| formula | method | remark | electron barrier from the first layer into the second [eV] |
|---|---|---|---|
| In0.1875Al0.8125As0.625Sb0.375/In0.1875Al0.8125As0.9375Sb0.0625 on Si0.8125Ge0.1875(001) | ML-HSE06+SOC | this method failed a lab check | 0.04 |
| In0.4375Al0.5625As0.25P0.75/Al0.5Ga0.5As on GaAs(001) | ML-HSE06+SOC | this method failed a lab check | 0.23 |
| InSb0.0625As0.9375/In0.25Ga0.75As0.4375Sb0.5625 interface grown on GaAs(001) | ML-HSE06+SOC | this method failed a lab check | 0.63 |
| Al0.4375Ga0.5625N/Mg0.3125Hg0.125Zn0.5625O on GaN(0001) | ML-HSE06+SOC | this method failed a lab check | -1.00 |
| Ga0.875In0.125As/GaP0.875As0.125 interface grown on GaAs(001) | ML-HSE06+SOC | this method failed a lab check | 0.23 |
| Si/In0.375Ga0.625P on Si0.78125Ge0.21875(001) | ML-HSE06+SOC | this method failed a lab check | 0.56 |
| In0.375Ga0.625As0.875Sb0.125/In0.5Al0.5As0.4375P0.5625 interface grown on InP(001) | ML-HSE06+SOC | this method failed a lab check | 0.71 |
| Cd0.5Mg0.5Te0.0625Se0.9375/Mg0.6875Cd0.3125S interface grown on Ge(110) | ML-HSE06+SOC | this method failed a lab check | 0.30 |